# Predictions of a model fitted to DFT for materials that may not exist (not first-principles results)

| Formula | Symmetry | Case | Theory | Remark | Result |
|---|---|---|---|---|---|
| Sm3Tl2Bi6As4Br5O20 | P-1 | - | ML-DFT-r2SCAN | - | formation enthalpy -1.75 eV/atom |
| Zn3P2(001) (P4_2/nmc)/MgF2(100) (P4_2/mnm), lattice match 2 | - | - | ML-r2SCAN+rVV10 with HSE06 band edges | - | valence band step from MgF2 to Zn3P2 7.04 eV |
| non-crystalline germanium-arsenic-tellurium (28 at.% Ge, 14 at.% As and 58 at.% Te) | - | - | ML-r2SCAN+rVV10 | a learned potential made the glass | energy of formation ΔEf 0.07 eV/atom |
| non-crystalline La-Zr-Ta-O (cation ratio La:Zr:Ta = 73:14:13) | - | - | ML-r2SCAN+rVV10 | a learned potential made the glass | energy of formation ΔEf -3.65 eV/atom |
| non-crystalline Si-Ge-Ca-O (cation ratio Si:Ge:Ca = 57:30:13) | - | - | ML-DFT-r2SCAN | a learned potential made the glass | static dielectric constant 5.68 |
| Cr3Mo on amorphous HfO2 | - | - | ML-DFT-r2SCAN | a learned potential made the glass | W_sep (unrelaxed) 2.99 J/m2 |
| Tl6Ca6Hf4IrTa7O36 | P-3m1, #164 | - | ML-DFT-r2SCAN | - | compression modulus 163 GPa |
| Y3SbS6 | Cmc21 | F on S's site, in the growth that favours it most | ML-r2SCAN+rVV10 with HSE06 band edges | further charges may be stable | formation energy with the Fermi level at midgap 0.96 eV |
| Pt7Cu | I4_1/amd, #141 | - | ML-DFT-r2SCAN | - | compression modulus 261 GPa |
| Mg3Al2Si3Sb3P5 | Pc, #7 | diffusion of interstitial Mg, ion charge: 3, path: the easiest | ML-r2SCAN+rVV10 on a learned potential's paths | - | migration barrier 0.46 eV |
| Rb2Th(OH)6 | R-3, #148 | - | ML-DFT-HSE06 | - | estimated band gap 6.13 eV |
| amorphous S79Al21 oxynitride with 11% N | - | - | an ML model of a learned potential | - | mass density 2.87 g/cm3 |
| Ca4Cr3FeGe8 | Pmc2_1, #26 | - | ML-DFT-r2SCAN | - | formation enthalpy -0.37 eV/atom |
| SrGdMnCrO6 | P2_1, #4 | - | ML-DFT-HSE06 | - | estimated band gap 2.61 eV |
| non-crystalline Ti-Al-Nb-O (cation ratio Ti:Al:Nb = 70:17:13) | - | - | ML-DFT-r2SCAN | a learned potential made the glass | static dielectric constant 25.4 |
| YOF(0001) (R-3m)/Bi2SiO5(100) (Cmc2_1) | - | - | ML-r2SCAN+rVV10 with HSE06 band edges | - | valence band step from Bi2SiO5 to YOF 0.14 eV |